SrRhZn2Ga [P4/mmm] was studied in ML-r2SCAN, where its bare plasma frequency ω_pl equals 3.4 eV.

Zn5AuIn4 [P4/mmm] was studied in ML-r2SCAN, where its bare plasma frequency ω_pl equals 9.0 eV.

Zn6Fe9MoAu [P4_2] was studied in ML-r2SCAN, where its bare plasma frequency ω_pl equals 3.6 eV.

NpAu4 [I4/m] was studied in ML-r2SCAN, where its bare plasma frequency ω_pl equals 3.5 eV.

Within ML-r2SCAN, Sr4CNCo2 [C2/m] is found to have a bare plasma frequency ω_pl of 1.9 eV.

Within ML-r2SCAN, Sr9Sc3In30Ni6Ag2 [Pm] is found to have a bare plasma frequency ω_pl of 2.7 eV.

Ir2ZnGa [P4/mmm] was studied in ML-r2SCAN, where its bare plasma frequency ω_pl equals 6.7 eV.

Within ML-r2SCAN+rVV10, Ba4Cr6Cu3As7 [P-3m1] is found to have a bare plasma frequency ω_pl of 1.8 eV.

Ba3InSn8 [P3m1] was studied in ML-r2SCAN, where its bare plasma frequency ω_pl equals 2.6 eV.

Within ML-r2SCAN, Te6MnCu [I4/mmm] is found to have a bare plasma frequency ω_pl of 4.8 eV.

Within ML-r2SCAN+rVV10, BaAlNiSnAu2 [P63/mmc] is found to have a bare plasma frequency ω_pl of 4.7 eV.

Dy3NiGa2 [Pnma] was studied in ML-r2SCAN, where its bare plasma frequency ω_pl equals 1.9 eV.

Within ML-r2SCAN, Ag4AuIn4 [I4/mmm] is found to have a bare plasma frequency ω_pl of 7.3 eV.

Within ML-r2SCAN, Ba2GaPt [P2_1/m] is found to have a bare plasma frequency ω_pl of 2.7 eV.

Within ML-r2SCAN, Y4SbN2S [P-6m2] is found to have a bare plasma frequency ω_pl of 3.6 eV.

Ca6AgPt5 [Cmmm] was studied in ML-r2SCAN, where its bare plasma frequency ω_pl equals 4.2 eV.

Within ML-r2SCAN, Pd4N9 [I-43m] is found to have a bare plasma frequency ω_pl of 2.2 eV.

Within ML-r2SCAN+U, Ag4MnCl6F [F-43m] is found to have a bare plasma frequency ω_pl of 1.0 eV.

Within ML-r2SCAN+rVV10, AlYb3S6 [P2_1/m] is found to have a bare plasma frequency ω_pl of 0.4 eV.

LaAlInGa [P4/mbm] was studied in ML-r2SCAN, from the Fermi surface, where its average plasma frequency equals 5.1 eV.

ordered Cr2CuTeSe0.75S2.25 [P2/m] was studied in ML-r2SCAN, where its bare plasma frequency ω_pl equals 1.6 eV.

Within ML-r2SCAN, Zr2Ta8Co3Mo6Ru [Pm] is found to have a bare plasma frequency ω_pl of 3.0 eV.

Within ML-r2SCAN+rVV10, BaIrSb4 [Pm] is found to have a bare plasma frequency ω_pl of 2.8 eV.

Within ML-r2SCAN, Ni3As7 [C2/m] is found to have a bare plasma frequency ω_pl of 3.4 eV.